Machine-learning estimates, not calculations

cubic LuS(100) deposited on cubic CoGa(110) by estimated r2SCAN+rVV10 → work of separation 2.14 J/m²
P21/m PbTi3O7(101) on Fm-3m CeO2(111) by estimated r2SCAN+rVV10 → work of separation 1.16 J/m²
tetragonal NbPd3(112) deposited on trigonal Ta2N(10-10) by estimated r2SCAN+rVV10 → work of separation 4.43 J/m²
tetragonal Ba2Nb5O9(001) deposited on cubic SrMg(111) by estimated r2SCAN+rVV10 → work of separation 1.91 J/m²
cubic ThP(100) deposited on tetragonal Pt2Si(100) by estimated r2SCAN+rVV10 → work of separation 2.25 J/m²
cubic ZrW2(110) deposited on HfO2(010) [Pbca] by estimated r2SCAN+rVV10 (remark: this method failed a lab check: work of separation) → work of separation 2.64 J/m²
cubic RuAl(110) deposited on cubic VFeSb(110) by estimated r2SCAN+rVV10 (remark: this method failed a lab check: work of separation) → work of separation 4.46 J/m²
orthorhombic CaAg(010) deposited on hexagonal Ru(0001) by estimated r2SCAN+rVV10 → work of separation 2.51 J/m²
hexagonal CoSn(20-21) deposited on hexagonal Re(10-11) by estimated r2SCAN+rVV10 → work of separation 4.12 J/m²
P6/mmm LaZn5(11-21) on Fm-3m Al(110) by estimated r2SCAN+rVV10 → work of separation 1.94 J/m²
Cu(001) on Ti-ended Ti2GaC(0001) (211 MAX structure) by estimated r2SCAN+rVV10 (remark: this method has passed no lab check, and failed one on pairs that react) → work of separation 4.38 J/m²
cubic YPt2(110) deposited on cubic Rh(110) by estimated r2SCAN+rVV10 → work of separation 4.64 J/m²